Rough figures, taken from calculations and perturbed at random.

Turning to Ga on Si's site next to In on Si's site in diamond cubic Si (Fd-3m), the approximate r2SCAN meta-GGA lowest calculated energy vs. the NN pair (charge -2, separation 3.85 Å) amounts to -0.30 eV.
For Sn on C's site next to interstitial C in C (Fd-3m) (remark: Sn_C–C_i(-1) may not be converged; Sn_C–C_i(-2) may not be converged), the (-1/-2) CTL above the VBM expected from approximate HSE06 hybrid DFT is about 4.31 eV.
Method: approximate r2SCAN meta-GGA; property: dopant segregation energy (interface minus Si bulk); structure: a substitutional N impurity (Ge or Si site) at the Ge-on-Si(110) interface (1.59×10¹⁴ per cm²) (remark: another sort of site lies lower); value: about -0.26 eV.
The approximate r2SCAN meta-GGA functional places the most negative segregation energy for Mg solute in Au at 900 K at about 0.13 eV.
Based on approximate r2SCAN meta-GGA, the segregation energy from bulk Si0.5Ge0.5 for Zn in place of Ge or Si at the interface of Si0.5Ge0.5 on Si(001) (0.84×10¹⁴ per cm²) (remark: the alloy is an ordered stand-in) is estimated at 0.1 eV.
The entry for a defect pair of a carbon dopant on an oxygen site and an iron dopant on a gallium site in β-gallium(III) oxide records the approximate HSE06 hybrid DFT metastable (+4/+3) CTL below the CBM as about 3.36 eV.
For the single-vacancy formation energy of vacancy-mediated niobium diffusion on the ruthenium sublattice in ruthenium, approximate r2SCAN meta-GGA yields about 3.14 eV.
What does approximate HSE06 hybrid DFT give for the complex binding energy for neutral pair from neutral constituents (positive = bound) of a defect pair of a magnesium dopant on a copper site and the hydrogen interstitial in cuprite copper(I) oxide (remark: the host may rearrange around Mg_Cu–H_i(0))? about 1.39 eV.
In the case of the InAs/GaSb(001) heterojunction with an interfacial Al_Ga defect (1.33×10¹⁴ per cm²), the energy at the Ga site in bulk GaSb relative to the main interface site from approximate r2SCAN meta-GGA is about 0.01 eV.
In the approximate r2SCAN meta-GGA description of a Σ7 twist (111) grain boundary in Cu with its roomy atom taken out, in a 2-fold cell, the ΔE_seg per defect is -0.6 eV.
The predicted conduction band offset Ec(CdI2) − Ec(PtSe2) for monolayer cadmium iodide stacked on monolayer platinum diselenide, using approximate r2SCAN+rVV10 with HSE06 band edges, is about 0.43 eV.
The approximate HSE06 hybrid DFT value of the metastable (0/-1) CTL above the VBM for an aluminum dopant on a titanium site in tetragonal STO (#140) (remark: sensitive to the host's soft mode; the perfect host can distort, which the reference lacks) is 0.48 eV.
Note that the approximate r2SCAN meta-GGA partitioning energy (bulk Ge minus bulk Si) for a substitutional B impurity (Ge or Si site) at the Ge-on-Si(001) interface (1.69×10¹⁴ per cm²) is about -0.3 eV.
We consider Ga on In's site next to W on In's site in bixbyite In2O3 (Ia-3), for which the approximate HSE06 hybrid DFT complex binding energy for neutral pair from neutral constituents (positive = bound) is 0.41 eV.
What does approximate r2SCAN meta-GGA give for the (+1/-1) CTL above the VBM of a defect pair of an yttrium dopant on a lanthanum site and a zirconium dopant on a lanthanum site in A-type lanthana? 3.96 eV.
The E_seg relative to the bulk that approximate HSE06 + SOC assigns to the As-on-Si defect in atomic layer 3 (site 1, next to 4 Si atoms) of the Si/amorphous Ti0.33Si0.67 junction, sample 4 is about -0.7 eV.
Note on Ge on Ga's site next to interstitial O in beta-Ga2O3 (C2/m): metastable (0/-1) CTL below the CBM with approximate HSE06 hybrid DFT is 1.86 eV.
